At the ML-HSE06 level, CsKZrSe3 (C2/c) shows an estimated electronic band gap E_g with SOC included of 2.32 eV.

According to ML-r2SCAN+rVV10 with HSE06 band edges, Sn_S in InSiS₃ (C2/m) (remark: further charges may be stable) has a trap depth E_c − E_t (+/0) of 1.10 eV.

At the ML-r²SCAN level, the (001) facet of AgMgSrBa (Amm2) shows a mean in-plane tensile surface stress of 0.28 N/m.

According to ML-r²SCAN, Lu2Tc4Ge6As3Pt21 (Pmmn) has a total solar absorptance of an opaque surface of 41.7 %.